Machine-learning estimates, not calculations

1. monoclinic HfO2, Ag substituting for Hf paired with a Cu_i interstitial: ML-predicted HSE06 (remark: shallow levels aren't counted) thermodynamic charge transition level (+1/0) from the valence band 0.98 eV